Surrogate-model predictions:

[ML-r²SCAN] Zr solute in Rh at 700 K: grain-boundary segregation free energy ΔG_seg = -0.5 eV
[ML-r2SCAN+rVV10] cubic GaSb (110) with a rhombohedral CuAlO2 (01-12) overlayer (remark: this method failed a lab check): work of interfacial separation = 0.5 J m⁻²
[ML-r²SCAN] SrLaZn (Cmcm): plasma energy = 2.9 eV
[ML-r2SCAN with HSE06 band edges] MgScGaS4 (Pnma), point defect In_Ga (remark: further charges may be stable): acceptor level (0/−1) above E_v = 3.0 eV
[ML-r²SCAN] amorphous Y56Li26Zr18 oxide (remark: a learned potential made the glass): static dielectric constant = 18
[ML-r2SCAN+rVV10] GaVSi7O18 (P1): electron band mass = 31 m_0
[ML-r²SCAN] Ba2Li2SiGe (P-31m): incompressibility = 28 GPa
[ML-HSE06 + SOC] InAsP (P content 6.25%)/GaAsSb (Sb content 87.5%) interface grown on Ge(110) (remark: this method failed a lab check): valence band offset ΔE_v (positive if lower in GaAs0.125Sb0.875) = -0.6 eV
[ML-r²SCAN] Cs4NaAgBi2 (Cmc21): electron band mass = 0.20 m_0
[ML-r2SCAN+rVV10] bilayer NbSeS (remark: this method failed a lab check): interlayer separation energy = 0.37 J m⁻²
[an ML model of a learned potential] amorphous Y51Mg41Ta8 oxide: ρ = 4.8 g/cm^3
[ML-HSEsol] Y7Cu16Sc8GaZn32 (P1): predicted band gap E_g = 0.0 eV
[ML-r2SCAN+rVV10] hexagonal MoTe2 (0001) with a cubic Gd2O3 (110) overlayer (remark: this method failed a lab check): work of interfacial separation = 0.4 J m⁻²
[ML-r²SCAN] Sr2SnIrO6 (110) (C2/m), from the bulk band edges: ionisation energy = 4.0 eV
[ML-r2SCAN+rVV10 with HSE06 band edges] Mg (0001)/Y2O3 (110) (bixbyite type) interface: n-type barrier height = 1.5 eV
[ML-r²SCAN] Cu3Ni7 (100) (C2/m): surface energy per unit area = 2.3 J m⁻²
[ML-r²SCAN] AuAl/amorphous SiO2 interface (remark: a learned potential made the glass): work of separation W_sep without relaxation = 0.6 J m⁻²
[ML-r2SCAN+U] FeNb(P2O7)2 (P1) (remark: without LO-TO splitting): highest optical phonon frequency at Γ = 1299 cm-1
[ML-r²SCAN] 66.7MgO-30Al2O3-3.3Ta2O5 glass (mol%) (remark: a learned potential made the glass): ΔE_f = -3.0 eV per atom
[ML-r²SCAN] Gd3GaO6 (R-3), neutral point defect V_O, O-rich chemical potentials: defect formation energy = 5.9 eV
[ML-r²SCAN] RbNa3Mg4Si4Te12 (P3m1): clamped-ion permittivity ε_∞ computed with the r2SCAN functional = 6.3
[ML-r2SCAN+rVV10 with HSE06 band edges] AgZn2InTe4 (I-42m), point defect N_Te, Δμ at the growth limit of lowest defect ΔH_f (remark: further charges may be stable): midgap formation energy = 2.7 eV
[ML-r2SCAN+rVV10 with HSE06 band edges] orthorhombic Au2O3 (010)/cubic KTaO3 (110) heterojunction: valence band offset ΔE_v (positive if lower in KTaO3) = 0.7 eV
[ML-DD-RSH-CAM] BeSnNP (I212121), point defect V_P (remark: further charges may be stable): donor level (+1/0) above E_v = 1.0 eV